# Approximate values from a learned model (not first-principles results)

We ran ML-PBEsol + spin-orbit coupling on the magnesium aluminum molybdenum nitride Mg2AlMo2N3 (C2/m) and found that its intrinsic resistivity at 300 K is 51 μΩ-cm.